Estimates from a network trained on simulations (not calculations).

ML-HSE06 run on strontium calcium niobium oxide Sr2CaNb2O8 (space group R-3m) finished: estimated bandgap = 5.9 eV
ML-r2SCAN+D3 run on glassy S-Sb-Te-Ge (17 at.% Sb, 13 at.% Te and 7 at.% Ge, balance S) (remark: a learned potential made the glass) finished: formation energy E_f = -0.1 eV atom⁻¹
ML-r2SCAN+rVV10 run on BrNdS(001) (space group Pmmn) finished: surface energy σ = 0.1 J m-2
ML-r²SCAN run on intermetallic FeGa8(001) (space group I4/mmm) finished: WF = 4.3 eV
ML-HSE06 with spin–orbit coupling run on In0.0625Ga0.9375P0.1875Sb0.8125/CdSe on In0.5Al0.5Sb(001) (remark: this method failed a lab check) finished: VBM of In0.0625Ga0.9375P0.1875Sb0.8125 relative to CdSe = 1.3 eV
ML-r²SCAN run on intermetallic Pt4Ag4Ga (space group P-3m1) finished: estimated bandgap = 0.0 eV
ML-PBEsol run on intermetallic Ta2Cu3Rh3 (space group Pmmm) finished: G = 94 GPa
ML-HSE06 run on MgO8TaVZn2 (space group P21/c) finished: electronic contribution to the dielectric constant = 4.1